All values below are estimates from a machine-learned model of what the named method would give, not calculations or measurements. Some random noise has been added.

For the association energy (neutral defects, isolated defects minus complex) for the (S$_{i}$ + P$_{O}$) complex in bixbyite In$_2$O$_3$, the ML-HSE06 value is 1.3 eV.
What does ML-HSE06 give for the E$_b$ (neutral pair from neutral constituents, positive means attraction) of a nitrogen–bismuth defect pair (NO–BiO) in tetragonal germanium(IV) oxide? 2.22 eV.
Density functional theory with ML-HSE06 puts the binding energy (positive if they attract) (between neutral defects) for the complex formed by an O self-interstitial and Cu incorporated on the Ti sublattice in rutile titanium dioxide at 0.4 eV.
Modelling a defect pair of a Sc substitutional on Hf and a Sr substitutional on Hf (Sc_Hf–Sr_Hf) in orthorhombic HfO2 (Pca21, orthorhombic) with ML-HSE06, one finds that the association energy (positive if bound) for neutral defects is 0.12 eV.
